# Approximate values from a learned model for materials that may not exist

Calculations on TiZnSb2 [Amm2] with ML-r2SCAN meta-GGA yield a min. plasma freq. of 2.39 eV.